# Neural-network predictions for known or invented materials (not simulated directly)

1. Ca4Ag(110) surface (Immm, no. 71): ML-r2SCAN work function 2.8 eV
2. Y3Ag3HfS8 (R-3m, no. 166): ML-r2SCAN+rVV10 valence-band hole effective mass 0.7 m₀